Learned estimates of DFT results for possibly hypothetical materials (not calculations)

crystal; space group; case; method; remark; result
MoTi3C4; Pm-3m; -; ML-r²SCAN; -; resistivity ρ at 300 K 30 μΩ cm
Sn15CuPo16(11-20) slab; R3m; -; ML-r²SCAN+rVV10; -; surface formation energy 0.4 J m⁻²
Mn5Dy12C15(10-10) slab; P-62m; -; ML-r²SCAN; -; work function Φ 3.0 eV
RbHSeO4; P1; -; ML-r²SCAN; -; predicted bandgap energy 4.7 eV
VIr on AlP(110); -; -; ML-r²SCAN; -; areal energy density of the interface 1.1 J m⁻²
VGdO3; Pmc21; -; ML-r²SCAN; -; direction-averaged coefficient of linear thermal expansion (CLTE) at 300 K 8 ×10⁻⁶ K⁻¹
amorphous Ca0.7Li0.24B0.06O0.91; -; -; ML-r²SCAN with HSE06's shift; "a learned potential made the glass; this method failed a lab check"; predicted E_g (Tauc) 4.6 eV
Al3Mn2Mg5Sb3Te7; Cm; Cu at the Mg position, in the growth that favours it most; ML-r²SCAN+rVV10 with HSE06 band edges; further charges may be stable; defect formation enthalpy with the Fermi energy at midgap 0.3 eV
Fe2Pd7Mg; I4/mmm; -; ML-r²SCAN; -; formation energy -0.3 eV atom⁻¹
InPoCl; Pnnm; -; ML-r²SCAN+rVV10; -; m_e* 0.18 m0
BiAgCu2LiTe2Se2; P3; -; ML-optB86b-vdW; -; predicted bandgap energy 0.0 eV
AlInLiSbN4; Pc; -; ML-r²SCAN+rVV10; -; predicted bandgap energy 1.8 eV
rhombohedral MoS2(0001) contacted by D03 LaMg3(110); -; -; ML-r²SCAN+rVV10 with HSE06 band edges; this method failed a lab check; Φ_Bn 0.5 eV
PbIr2HfEu3O9; P-1; -; ML-r²SCAN; -; elastic shear modulus 62 GPa
amorphous Ge0.1Si0.15Te0.44Se0.31; -; -; ML-r²SCAN+D3; a learned potential made the glass; per-atom formation energy -0.1 eV atom⁻¹
a-Al2O3–ReOs interface; -; -; ML-r²SCAN; "a learned potential made the glass; this method failed a lab check"; eWF 4.5 eV
Al9Cu2La; I41/amd; -; ML-r²SCAN; -; ω_p 4.4 eV
Sn2PoO6; C2/c; -; ML-HSE; -; predicted bandgap energy 3.6 eV
K(110) on MoB(112) (α-MoB structure); -; -; ML-r²SCAN+rVV10; this method failed a lab check; ideal work of separation (W_sep) 1.2 J m⁻²
FeCs2H8; I-42m; -; ML-r²SCAN; -; predicted bandgap energy 2.6 eV
amorphous Y95Al5 oxide; -; -; ML-r²SCAN with HSE06's shift; "a learned potential made the glass; this method failed a lab check"; predicted E_g (Tauc) 5.2 eV
AlCuSeS; I212121; N at the Se position; ML-HSE; further charges may be stable; (-/0) defect level above the top of the valence band 0.5 eV
amorphous Ta84Sr16 oxynitride with 13% N; -; -; ML-r²SCAN+rVV10; a learned potential made the glass; E 94 GPa
ScCu5Ga2; P4/mmm; -; ML-r²SCAN; -; ω_p 5.5 eV